These calculated values have been blurred a little, so none is exact

approximate DFT-HSE06 run on ferroelectric orthorhombic HfO2, Sc–Ti defect pair (Sc_Hf–Ti_Hf) (remark: the host may rearrange around Sc_Hf–Ti_Hf(+1); the host may rearrange around Sc_Hf–Ti_Hf(+2)) finished: charge-state transition level (+2/+1) referenced to the VBM = 0.5 eV